a-Sb₃₂Te₆₈ by ML-r2SCAN with HSE06's shift (remark: a learned potential made the glass; this method failed a lab check) → estimated E_g (Tauc) 0.59 eV
Co₂AuGa (space group P4/nmm) by ML-DFT-r2SCAN → compression modulus 153 GPa
amorphous Si46Na27Zr27 oxide by ML-r2SCAN+rVV10 (remark: a learned potential made the glass) → energy of formation ΔE_f -3.05 eV/atom
Sc3O4F (space group Cmcm), (111) surface, from the bulk band edges by ML-DFT-r2SCAN → ionisation energy 6.71 eV
Sc5Na2Bi (space group Aea2) by ML-DFT-r2SCAN → estimated energy gap 0.00 eV
MgZn₂Se₃O₁₂ (space group P31c) by ML-DFT-r2SCAN → mean linear CTE at 300 K 9.4 10⁻⁶/K
Cu₂HgSiS₄(010)/Li₂S(111) interface by ML-r2SCAN+rVV10 with HSE06 band edges → VBM of the film relative to the substrate -0.01 eV
NiCoF₄ (space group Cmmm), T = 300 K by ML-r2SCAN+U → phonon thermal conductivity of the isotopically pure crystal 13.3 W m-1 K-1
3C-AlN, vacancy on the Al sublattice (VAl) by ML-DFT-HSE06 (remark: further charges may be stable) → trap level E_t − E_v (0/−) 2.07 eV
CsBiMoSe₅ (space group I-4), interstitial Bi (Biᵢ), under the most favorable growth conditions for the defect by ML-r2SCAN with HSE06 band edges (remark: further charges may be stable) → formation energy with the Fermi level at midgap 1.06 eV
film of Cu(001) on TiAl-terminated Ti₃AlN(001) by ML-r2SCAN+rVV10 (remark: this method failed a lab check) → work of interfacial separation per unit area 3.28 J/m2
a-Zr₀.₉Ti₀.₁O₂/InGaAs₂ heterojunction by ML-r2SCAN with hybrid band edges (remark: a learned potential made the glass; this method failed a lab check) → CBM of the insulator relative to the semiconductor 2.17 eV